These calculated values have been blurred a little, so none is exact.

[approximate r2SCAN+rVV10 with HSE06 band edges] The p-type Schottky barrier for Fd-3m HfW2(100) on Cmcm InPO4(011) (remark: this method failed a lab check: a barrier's change between two metals on one substrate) is about 4.48 eV.
In the approximate HSE06 + spin-orbit coupling description of Si/Si0.8125Ge0.1875 on Si0.75Ge0.25(001), the CBO (Si₀.₈₁₂₅Ge₀.₁₈₇₅ − Si) is about -0.10 eV.
System: substitutional silicon on the aluminum site complexed with substitutional nitrogen on the oxygen site in corundum (alumina); functional: approximate HSE; (3+/2+) triple donor level above the valence band: 0.50 eV.
Result for In replacing Ge or Si at the interface between Ge and the Si(110) substrate (1.59 × 10¹⁴ atoms per square centimeter), approximate HSE level, partitioning energy (bulk Ge minus bulk Si): -0.5 eV.
The approximate r²SCAN impurity segregation energy (interface minus bulk GaAs) for Si substituting for Al or Ga at the AlAs/GaAs(001) interface (0.78 × 10¹⁴ atoms per square centimeter) is 0.03 eV.
Turning to substitutional tin on the hafnium site complexed with substitutional nitrogen on the oxygen site in monoclinic hafnium oxide (remark: some electrons of N_O–Sn_Hf(-3) may be the host's own), the approximate HSE (−/3−) transition level below the conduction band amounts to about 0.85 eV.
For C on B's site next to Si on B's site in BN (F-43m), approximate r²SCAN gives the minimum energy found with respect to the nearest pair for charge +2 and defect–defect distance 3.61 Å as about -0.5 eV.
The approximate r2SCAN+rVV10 with HSE06 band edges VBO (WS₂ − MgCl₂) for a bilayer with MgCl₂ on top of WS₂ (remark: this method failed a lab check: barrier for holes) is 3.31 eV.
For Si substituting for Al or Ga at the Al₀.₂₅Ga₀.₇₅As/GaAs(001) interface (1.56 × 10¹⁴ atoms per square centimeter), we find the approximate HSE impurity segregation energy (interface minus bulk Al₀.₂₅Ga₀.₇₅As) to be -0.01 eV.
The metastable donor ionization energy (+/0) for substitutional nitrogen on the oxygen site complexed with substitutional germanium on the zirconium site in monoclinic zirconia (P2₁/c, No. 14), according to approximate HSE, is about 2.3 eV.
For the p-type Schottky barrier of monoclinic ZrTe₃ (101̄)/rhombohedral BiAlO₃ (112̄0) (remark: this method failed a lab check: a barrier's change between two metals on one substrate), approximate r2SCAN+rVV10 with HSE06 band edges yields about 2.85 eV.
We consider substitutional silicon on the gallium site complexed with substitutional iron on the gallium site in β-gallium oxide, for which the approximate r²SCAN (+/0) donor level above the valence band is 2.99 eV.
System: an Ir (111)/Pb-terminated PbTiO₃ (100) (tetragonal perovskite type) stack (remark: this method failed a lab check: a work of adhesion's change between two substrates); functional: approximate r2SCAN+rVV10; separation work: 0.77 J/m^2.
Approximate r²SCAN | diffusion of copper-site germanium via copper vacancies in copper (Fm3̄m, No. 225, fcc) | E_mig for 3D diffusion | 0.56 eV
The impurity segregation energy (interface minus bulk In₀.₂₅Ga₀.₇₅As) for Sc substituting for Ga or In at the In₀.₂₅Ga₀.₇₅As/GaAs(001) interface (1.56 × 10¹⁴ atoms per square centimeter), according to approximate HSE, is 0.00 eV.
